A fitted model's guesses for real and hypothetical materials (not calculations).

ML-r2SCAN+U, with HSE06's ε∞ gives CaZnSi₂O₆ (C2/c) a static dielectric constant ε0 of 9.
ML-r2SCAN with HSE06 band edges predicts that the Mg_Y defect in yttrium indate (P6₃cm) (remark: further charges may be stable) has a (0/-) charge transition level above the VBM of 1.2 eV.
ML-r2SCAN+rVV10 with HSE06 band edges gives Co₂Si (100)/BaHCl (001) (remark: this method failed a lab check) an Ec − EF at the interface of 1.8 eV.
ML-r²SCAN predicts that the V_Tm× defect in TmCoSn (Amm2) (under thulium-rich conditions) has a formation energy E_f of 2.8 eV.
ML-r²SCAN gives AuNiV (Imma) a plasma energy ħω_p of 2.9 eV.
ML-r²SCAN predicts that Zr₃Sc₂Cu₃PdPt₃ (Cmm2) has a shear elastic modulus of 48 GPa.
ML-r2SCAN+D4 predicts that the (0 0 1) Sb₂CdSe₄ surface (P-1) has a VBM depth below vacuum of 5.5 eV.
ML-r2SCAN+rVV10 predicts that PbO–Ta₂O₅ glass (87 mol% PbO, 13 mol% Ta₂O₅) (remark: a learned potential made the glass) has an E_form of -1.9 eV/atom.